Estimates, from a fitted model

# ML-estimated forbidden gap [eV]; ML-estimated shear modulus [GPa]; ML-estimated room-temperature thermal conductivity [W m⁻¹ K⁻¹]; ML-estimated highest phonon frequency ω_max [cm⁻¹]
Gd2.86Sc1.14S6 is 1.75 38 1.3 357
Yb1.92Er0.08K0.3O2.92 is 4.42 61 3.0 621
Tb9CuO14 is 3.17 65 2.3 660
trigonal Ge0.8Si0.2O2 (No. 152) is 5.81 32 5.9 1056
ordered MnTe0.5S0.5 is 2.15 19 2.2 311
Sr0.98Eu0.02Al2O4 is 6.54 48 3.0 923
K2ZnSnSe4 is 2.29 13 0.9 257
AgTl0.2Cu1.8SbSe4 is 0.53 17 0.9 222
La0.5Y0.5H3 is 2.26 46 3.8 1574
BiMn2VO6 is 1.96 33 1.7 840
La2Ga0.33Bi0.1Sb0.9S5 is 1.81 26 0.9 374
Hf0.6Ti0.4Se2 is 0.39 23 2.9 263
Li5VH6 is 2.13 30 5.2 1218
Ba3LaYS6 is 2.83 27 0.9 327
TiS0.1Se1.9 is 0.08 24 3.0 328
Al0.1Cd0.9Sb0.11Te0.89 is 1.33 15 1.2 278
Ba8Sm12Al10O41 is 5.32 80 2.6 723
RhS1.8O0.2 is 0.66 50 5.1 503
orthorhombic BaSnSTe (No. 63) is 1.33 17 0.80 260
Tb1.6Yb0.4O3 is 4.12 67 4.3 629
KSc0.1Dy0.9GeS4 is 2.93 15 1.3 430
ErHS0.5Se0.5O5 is 5.42 34 1.5 2082
SnW2O6 is 1.71 50 4.0 848
Ca2Nb2H15N7Cl8 is 3.34 11 1.3 2650